Fe2TiGa (space group Fm-3m), Ga and Ti on each other's sites, charge: 0 by ML-DFT-r2SCAN → energy to exchange two nearby atoms 0.4 eV
ScSi2O6 (space group I4/mcm), Sc and Si on each other's sites, charge: 0 by ML-DFT-r2SCAN → energy to exchange two nearby atoms 2.8 eV
tetragonal Ta7Co3Pd8 (space group No. 83), Ta–Pd antisite pair, charge: 0 by ML-DFT-r2SCAN → energy to exchange two nearby atoms 1.0 eV
cubic ScAl (space group No. 221), Al–Sc antisite pair, charge: 0 by ML-DFT-r2SCAN → energy to exchange two nearby atoms 1.8 eV
tetragonal Sc2Ag (space group No. 139), Ag–Sc antisite pair, charge: 0 by ML-DFT-r2SCAN → energy to exchange two nearby atoms 1.6 eV
La5Ga4 (space group P63/mcm), Ga and La on each other's sites, charge: 0 by ML-DFT-r2SCAN → energy to exchange two nearby atoms 1.7 eV
TlNbOBr4 (space group P-3m1), Br and Tl on each other's sites, charge: 0 by ML-DFT-r2SCAN → energy to exchange two nearby atoms 2.8 eV
tetragonal Ba2Na2NiO2Se2 (space group No. 139), Na–Ni antisite pair, charge: 0 by ML-DFT-r2SCAN → energy to exchange two nearby atoms 1.3 eV
triclinic ScAs3S6 (space group No. 2), As–Sc antisite pair, charge: 0 by ML-r2SCAN+rVV10 → energy to exchange two nearby atoms 1.0 eV
hexagonal LaMgAl (space group No. 189), Al–Mg antisite pair, charge: 0 by ML-DFT-r2SCAN → energy to exchange two nearby atoms 0.6 eV
tetragonal FeGa2 (space group No. 140), Fe–Ga antisite pair, charge: 0 by ML-DFT-r2SCAN → energy to exchange two nearby atoms 1.7 eV
trigonal Mg21Al40 (space group No. 157), Al–Mg antisite pair, charge: 0 by ML-DFT-r2SCAN → energy to exchange two nearby atoms 0.0 eV
tetragonal PtAlSn (space group No. 109), Al–Sn antisite pair, charge: 0 by ML-DFT-r2SCAN → energy to exchange two nearby atoms 0.3 eV
Au3NbTe4 (space group P-3m1), Au and Te on each other's sites, charge: 0 by ML-DFT-r2SCAN → energy to exchange two nearby atoms 2.1 eV
NbRuPd2 (space group P4/mmm), Nb and Ru on each other's sites, charge: 0 by ML-DFT-r2SCAN → energy to exchange two nearby atoms 0.8 eV
SiMoCu2O2Te2 (space group P4mm), Si and Mo on each other's sites, charge: 0 by ML-DFT-r2SCAN → energy to exchange two nearby atoms 2.9 eV